Machine-learning estimates, not calculations

Y2O3 (Ia-3), Se on interstitial sites [+2], bixbyite | ML-estimated r2SCAN | migration barrier 1.58 eV
zinc-blende GaAs, diffusing Fe interstitials in the +2 charge state | estimated HSE06 | migration energy 0.62 eV